Estimates, from a fitted model

For each compound: ML-estimated highest phonon frequency [cm⁻¹]; ML-estimated compression modulus [GPa]; ML-estimated Debye temperature θ_D [K]
Cs2IrBr6 228, 12.1, 106
MgCu2Sb2 225, 66, 254
Bi0.37Sb1.63Te3 (R-3m, rhombohedral) 160, 38.8, 166
Ge2Au2N (I4/mmm, tetragonal) 545, 96, 202
CoPSe3 496, 34.4, 197
Sb2O2Se 481, 53, 251
TaZr4C5 612, 239, 670
AgCr 227, 102, 310
Lu2BaO4 612, 125, 359
Re4P7 511, 219, 506
CrP0.1Sb1.9 281, 83, 293
HfC0.99I0.01O4 (I41/a, tetragonal) 1382, 188, 503
NbLi4NaO5 780, 81, 600
O0.8Se0.2 (P3121, trigonal) 1115, 10.9, 201
Ir3Al4Tm2 396, 147, 290
K0.99Rb0.01Br 120, 15.1, 169
Pt3CoBa3B3O12 1204, 92, 304
Eu0.94Ba0.06O 251, 105, 338
NdSb5O12 796, 93, 400
CdSeS 365, 62, 230
Fe2SrTe2O 508, 41.8, 212
La6Sb3ClO4 413, 67, 247
LaNi0.11Mn0.89O3 632, 135, 427
MgCd7Si4O16 945, 126, 407